At the ML-r2SCAN level, Cs2K4Cd3Te6O18 (P-1) (remark: without LO-TO splitting) shows a top optical phonon of 790 cm⁻¹.
According to ML-r2SCAN, trigonal NaFeAlH6 (P312, trigonal) (remark: without LO-TO splitting) has a top optical phonon of 1788 cm⁻¹.
According to ML-r2SCAN, C17H13NO4Ti (P21) (remark: without LO-TO splitting) has a top optical phonon of 3254 cm⁻¹.
According to ML-r²SCAN+rVV10, rhombohedral Sr2As (R-3m, rhombohedral) (remark: without LO-TO splitting) has a top optical phonon of 149 cm⁻¹.
At the ML-r2SCAN level, zircon-type ErPO4 (remark: without LO-TO splitting) shows a top optical phonon of 1069 cm⁻¹.
According to ML-r²SCAN+U, monoclinic TlBa2PuO6 (C2/m, monoclinic) (remark: without LO-TO splitting) has a top optical phonon of 680 cm⁻¹.
At the ML-HSE06 level, orthorhombic CdVTaO6 (P212121, orthorhombic) (remark: without LO-TO splitting) shows a top optical phonon of 947 cm⁻¹.
At the ML-r²SCAN+rVV10 level, Rb3Cu2AgTe3S9 (P1) (remark: without LO-TO splitting) shows a top optical phonon of 389 cm⁻¹.
According to ML-r²SCAN+rVV10, trigonal Rb5NpTe2S6 (P3c1, trigonal) (remark: without LO-TO splitting) has a top optical phonon of 373 cm⁻¹.
According to ML-r2SCAN, tetragonal ZrTi8SiBiS2 (P4/nmm, tetragonal) (remark: without LO-TO splitting) has a top optical phonon of 442 cm⁻¹.
According to ML-r²SCAN+U, BaFe(AsO4)2 (C2/m) (remark: without LO-TO splitting) has a top optical phonon of 901 cm⁻¹.
At the ML-r²SCANh level, Ti3Th2S10 (Cmm2) (remark: without LO-TO splitting) shows a top optical phonon of 410 cm⁻¹.